A fitted model's guesses (not simulated directly):

When BaAc4P4Ir2S4 (P-4) is calculated with ML-r²SCANh, the electronic permittivity is 9.
We ran ML-HSE06 on La2Be2HfO7 (P-421m) and found that its electronic permittivity is 3.7.
We ran ML-HSE06 on BrH2Sc (#166) and found that its electronic permittivity is 7.1.
We ran ML-r²SCAN and PBEsol+U on IrLa2O5 (#87) and found that its electronic permittivity is 9.
When GaGeNaS4 (#82) is calculated with ML-r²SCAN and r²SCAN+rVV10, the electronic permittivity is 4.5.
We ran ML-r²SCAN on Ag5Ga3In2Mg5Se15 (#2) and found that its electronic permittivity by r2SCAN is 6.2.
When HgNa2PaRb3S6 (#119) is calculated with ML-r²SCAN, the electronic permittivity by r2SCAN is 4.4.
We ran ML-HSE06, on the structure from r²SCAN on In5O12Y3 (#5) and found that its electronic permittivity is 3.9.